Rough figures, taken from calculations and perturbed at random

Within approximate HSE06, the N–Ga complex (N_As–Ga_As) in gallium arsenide is found to have a binding energy (positive if they attract) (Fermi level at mid-gap) of 0.22 eV.
Vacancy-assisted diffusion of substitutional P on Te sites in zinc telluride (+1 charge state) was studied in approximate HSE06, where its migration barrier (in all three dimensions) equals 2.48 eV.
Ca on Al's site next to Hf on Al's site in alpha-Al2O3 in R-3c was studied in approximate HSE06, where its transition level above valence band (0/-1) equals 7.4 eV.
Within approximate HSE06, the vacancy–Sn complex (v_In–Sn_Ga) in IGZO in P2/m, monoclinic (an ordered alloy) (remark: the host may rearrange around Sn_Ga–v_In(+1); Sn_Ga–v_In(-1) can rearrange into a lower defect; Sn_Ga–v_In can rearrange into a lower defect) is found to have a transition level above valence band (+1/-1) of 1.08 eV.